compound & space group & system & functional & remark & result \\
\hline
V₂WO₈(010) (Cmm2) covered by C15 MgCu₂(111) & - & - & ML-r2SCAN+rVV10 & this method failed a lab check & ideal work of separation 3.03 J/m^2 \\
Mg4V4O11 & C2/m & - & ML-HSE06, on the structure from r2SCAN & - & high-frequency dielectric constant ε_∞ 4.27 \\
ErGa2 on GaN(000-1) & - & - & ML-r²SCAN & - & interface energy 0.93 J/m^2 \\
amorphous Si₀.₆₃Mg₀.₁₉Ti₀.₁₃B₀.₀₅O₁.₇₈₅ & - & - & ML-r²SCAN & a learned potential made the glass & static dielectric constant 6.09 \\
Ca₃BiCr intermetallic & Pm3̄m, no. 221 & neutral chromium-site vacancy, Cr-rich & ML-r2SCAN+rVV10 & - & energy of formation 0.00 eV \\
TaCrCu5Pt4O12 & Fmmm & - & ML-r2SCAN+U & without LO-TO splitting & maximum zone-center phonon frequency (no LO-TO splitting) 752 cm^-1 \\
Ca2CdTe3 & P-3m1 & - & ML-HSE06 & - & predicted VBM–CBM gap 1.91 eV \\
Pt(110)/single-layer antimonene junction & - & - & ML-r2SCAN+rVV10 with HSE06 band edges & this method failed a lab check & Schottky barrier to the conduction band 0.96 eV \\
amorphous Ga₀.₁₈Ge₀.₃₁Se₀.₅₁ & - & - & ML-r2SCAN+rVV10 & a learned potential made the glass & Young's modulus E 35.6 GPa \\
SrNb₆O₁₆ (strontium niobium oxide) & Cm, no. 8 & (101̄) surface plane, from the bulk band edges & ML-r²SCAN & - & VBM depth below vacuum 6.47 eV \\
Co8Mn7CrS16 & P2 & - & ML-HSE06 & - & predicted VBM–CBM gap 1.44 eV \\
LiVO₈P₂ & P2₁/c, no. 14 & (011) surface plane & ML-r²SCAN & - & surface energy σ 0.49 J/m^2 \\
Rb2TeO4 & C2/m & - & ML-HSE06 & - & ε_s 7.0 \\
AlZnAsSe & R3m, no. 160 & 300 K & ML-r²SCAN & - & lattice thermal conductivity without isotope scattering 19.6 W m-1 K-1 \\
Zr3Zn on amorphous ZrO2 & - & - & ML-r²SCAN & a learned potential made the glass; this method failed a lab check & effective metal work function 3.72 eV \\
Ta₃Ba–amorphous Al₂O₃ interface & - & - & ML-r²SCAN & a learned potential made the glass & work of separation W_sep without relaxation 1.88 J/m^2 \\
Na2N2O4 & Pbca & - & ML-r2SCAN+rVV10 & - & predicted VBM–CBM gap 3.05 eV \\
ordered MgTe₀.₅Se₀.₅ & P4̄m2, no. 115 & (113) surface plane & ML-r²SCAN & - & VBM depth below vacuum 6.04 eV \\
NaCsAlF₅ (sodium cesium aluminum fluoride) & C2/c, no. 15 & - & ML-r²SCAN & - & hole effective mass m_h* 14.0 m_0 \\
HfNb4N & C2/c & (100) surface & ML-BEEF-vdW, on RPBE's structures & - & CO adsorption energy (BEEF-vdW) -3.06 eV \\
Cr₃Ge (chromium germanide) & P6₃/mmc, no. 194 & V_Cr migration, path: the easiest & ML-r2SCAN on a learned potential's paths & - & diffusion barrier 0.99 eV \\
BaCTeO₅ & Pbca, no. 61 & Ba/Te site exchange, charge: 0 & ML-r²SCAN & - & formation energy of a close antisite pair 2.54 eV \\
Sc₂Gd₂Te₅Se₅O₂₆ & P1̄, no. 2 & - & ML-HSE06 & - & predicted VBM–CBM gap 4.73 eV \\
Ni₂HfO₄ (nickel hafnium oxide) & Pbam, no. 55 & (021) surface plane & ML-r2SCAN+U & - & surface energy σ 1.37 J/m^2 \\
Fm-3m CaS(100) on P-43m Cu3VS4(110) & - & - & ML-r2SCAN+rVV10 with HSE06 band edges & - & band offset VBM(CaS) − VBM(Cu₃VS₄) -0.70 eV \\
TeH19C18NO6 & P-1 & - & ML-r2SCAN+rVV10 & - & predicted VBM–CBM gap 2.62 eV \\
CdSiAsP & Cc, no. 9 & tin-on-arsenic substitution & ML-r2SCAN with HSE06 band edges & further charges may be stable & (0/-) thermodynamic transition level above the valence band edge 0.75 eV \\
Y₃ScO₆ (yttrium scandium oxide) & Cmc2₁, no. 36 & nitrogen-on-yttrium substitution & ML-r2SCAN with HSE06 band edges & further charges may be stable & (0/-) thermodynamic transition level above the valence band edge 2.84 eV \\
ScMn₂AlO₆ (scandium manganese aluminum oxide) & P1, no. 1 & - & ML-r2SCAN+U & - & K_0 192 GPa \\
interface between LaCu₂ and GaN(0001̄) & - & - & ML-r2SCAN with HSE06 band edges & this method failed a lab check & Schottky barrier to the conduction band 1.05 eV \\
amorphous Ge₀.₉₁Na₀.₀₇B₀.₀₂O₁.₈₈₅ & - & - & ML-r2SCAN+rVV10 & a learned potential made the glass & Young's modulus E 46.2 GPa \\
monolayer PtTe2 on Re(10-10) & - & - & ML-r2SCAN+rVV10 & - & ideal work of separation (unrelaxed) 2.49 J/m^2 \\